ML-r2SCAN meta-GGA predicts that amorphous Ta57Au33Si10 oxide (remark: a learned potential made the glass) has an E_form of -2.4 eV atom⁻¹.
ML-r2SCAN meta-GGA predicts that amorphous As oxynitride with 5% N (remark: a learned potential made the glass) has an E_form of -1.7 eV atom⁻¹.